Machine-learning estimates, not calculations

Se on O's site next to interstitial N in polar orthorhombic HfO2 was studied in estimated HSE06 (remark: shallow levels aren't counted), where its location of ε(+1/-1) above the valence band edge equals 2.76 eV.